crystal, space group, method, remark, result
Li3GaN2 (lithium gallium nitride), #206, ML-r2SCAN, -, mh 1.40 m_0
crystalline Cr3Hf–a-ZrO2 interface, -, ML-r2SCAN, a learned potential made the glass; this method failed a lab check, gate electrode EWF 3.66 eV